Rough figures, taken from calculations and perturbed at random

approximate HSE06 gives H at an interstitial site and substitutional Zr on the Hf site side by side in monoclinic HfO2 a binding energy for Zr_Hf(0) + H_i(-1) → Zr_Hf–H_i(-1) of 0.19 eV.